Estimated by a model fitted to DFT

formula & method & remark & work of separation [J/m²] \\
\hline
TiRu(100) on a Zr$_3$AlN(021) substrate & surrogate r²SCAN+rVV10 & - & 5.35 \\
TiC(100) on a fcc Co(100) substrate & surrogate r²SCAN+rVV10 & - & 3.52 \\
PdHg(101) on a Nb$_3$Si$_2$(111) substrate & surrogate r²SCAN+rVV10 & - & 2.92 \\
Ti(0001) deposited on W$_2$C(101) & surrogate r²SCAN+rVV10 & this method has passed no lab check, and failed one on pairs that react & 5.39 \\
Nb(110) on Mo-ended Mo2B(001) (CuAl2 structure) & surrogate r²SCAN+rVV10 & this method has passed no lab check, and failed one on pairs that react & 5.17 \\
NbPd$_3$(112) on a Ti$_3$Al(10$\bar{1}$0) substrate & surrogate r²SCAN+rVV10 & - & 4.39 \\
AgIn$_5$Se$_8$(001) on a MgBe$_2$N$_2$(10$\bar{1}$1) substrate & surrogate r²SCAN+rVV10 & - & 0.49 \\
NbAs$_2$(001) on a Ti$_2$N(110) substrate & surrogate r²SCAN+rVV10 & - & 4.46 \\
Pm-3m YMg(111) on R-3m GaGeTe(0001) & surrogate r²SCAN+rVV10 & this method failed a lab check: work of separation & 1.54 \\
BaAg$_5$(0001) on a LaPd$_3$(111) substrate & surrogate r²SCAN+rVV10 & - & 2.23 \\
I41/amd In2S3(001) on P63mc GaN(11-20) & surrogate r²SCAN+rVV10 & - & 1.46 \\
Pd$_2$B(010) on an InF$_3$(01$\bar{1}$2) substrate & surrogate r²SCAN+rVV10 & this method failed a lab check: work of separation & 0.99 \\
CrB$_4$(100) on a ScPt(110) substrate & surrogate r²SCAN+rVV10 & - & 3.86 \\
In(001) on a TaAs$_2$(20$\bar{1}$) substrate & surrogate r²SCAN+rVV10 & - & 1.53 \\
TiO$_2$(100) (P4$_2$/mnm) on a Ga$_4$GeO$_8$(001) substrate & surrogate r²SCAN+rVV10 & - & 1.54 \\
CoB(210) on a NdCd(100) substrate & surrogate r²SCAN+rVV10 & - & 3.67 \\
AuSn(0001) on a HfW$_2$(100) substrate & surrogate r²SCAN+rVV10 & - & 3.96 \\
CuTe(001) on a CuSe$_2$(010) substrate & surrogate r²SCAN+rVV10 & - & 0.3 \\
Ac(111) on a TiN(100) substrate & surrogate r²SCAN+rVV10 & - & 1.56 \\
Ti$_2$InN(10$\bar{1}$0) on a RbCl(100) substrate & surrogate r²SCAN+rVV10 & this method failed a lab check: work of separation & 0.18 \\
Sb$_2$Te(0001) on a BaAu$_2$P$_4$(111) substrate & surrogate r²SCAN+rVV10 & this method failed a lab check: work of separation & 0.75 \\
Ta$_2$Ni(110) on a LaSe(100) substrate & surrogate r²SCAN+rVV10 & - & 2.63 \\
Immm Na2PtO2(010) on Fm-3m MnO(100) & surrogate r²SCAN+rVV10 & - & 1.45 \\
I4/mcm Ni2B(110) on I222 Ag2BaSnSe4(010) & surrogate r²SCAN+rVV10 & this method failed a lab check: work of separation & 2.05 \\